At the ML-r²SCAN level, Ba2Y3Ge2O8F5 in Pba2 (remark: without LO-TO splitting) shows a highest phonon wavenumber at q = 0 (without LO–TO splitting) of 818 cm⁻¹.
According to ML-HSEsol, monoclinic calcium cadmium tin bromide (Ca5Cd2SnBr16) in Cm (remark: without LO-TO splitting) has a highest phonon wavenumber at q = 0 (without LO–TO splitting) of 234 cm⁻¹.
According to ML-r²SCAN+rVV10, Ge2Se3S in Pm (remark: without LO-TO splitting) has a highest phonon wavenumber at q = 0 (without LO–TO splitting) of 367 cm⁻¹.
At the ML-HSEsol level, monoclinic Br4 Cd1 Ga1 I1 in C2/m (remark: without LO-TO splitting) shows a highest phonon wavenumber at q = 0 (without LO–TO splitting) of 287 cm⁻¹.